crystal & space group & system & functional & remark & result \\
\hline
orthorhombic SrV2O6(001) deposited on rhombohedral RbYS2(0001) & - & - & ML-r2SCAN+rVV10 & - & interface dipole barrier 2.77 eV \\
Sm3CoGa3 & C2/m & - & ML-r2SCAN+rVV10 & - & D(EF) 0.564 per eV per atom \\
O13Zn3 & Pmma, orthorhombic & - & ML-r²SCAN & - & plasmonic quality factor −ε1/ε2 at 633 nm 0.09 \\
BaO8TeV2 & P2_1/c, monoclinic & Mo_V defect & ML-HSE06 & further charges may be stable & charge-state transition level (0/1-) under the CBM 0.51 eV \\